Compound  Space group  Method  Remark  Estimated bandgap [eV]
bismuth mercury oxide (BiHgO₃)  R-3c  ML-r²SCAN+rVV10  -  0.00
Hf₉Ga₃Co₆MoRh₂  R-3m  ML-DFT (r2SCAN)  -  0.00
Ba₂SSnTe₅  Cmc2₁  ML-r²SCAN+rVV10  -  0.00
Y4PdPS2  P2/m  ML-DFT (PBEsol)  -  0.00
K₃Li₃Ga₁₉Co₈Rh₂  C2  ML-DFT (r2SCAN)  -  0.00
Zr₄CoNiC₂N  Pc  ML-DFT (r2SCAN)  -  0.00
hafnium zinc germanide (Hf₄ZnGe)  P4/mcc  ML-DFT (r2SCAN)  -  0.00
RaFrF  Cmcm  ML-r²SCAN+rVV10  -  0.00
Sr₂C₁₂HF  P-6m2  ML-DFT (r2SCAN)  -  0.00
Al8Nb7MoC16  P-1  ML-DFT (r2SCAN)  -  0.00
Ca-Ga-Pt compound Ca₂Ga₃Pt  Fmmm  ML-DFT (r2SCAN)  -  0.00
Li2CdGe  P4/nmm  ML-DFT (r2SCAN)  -  0.00
BaLaY₅Cu₈Si₅  P2/m  ML-DFT (r2SCAN)  -  0.00
lanthanum neodymium nickel oxide (LaNd₃Ni₂O₁₀)  P2₁/m  ML-r²SCAN+U  4f levels left out  0.47
Ca-Rh-Ga compound Ca₃Rh₂Ga  P4/mmm  ML-DFT (r2SCAN)  -  0.00
ordered BiIn₀.₈Al₀.₂  P4/mmm  ML-DFT (r2SCAN)  -  0.00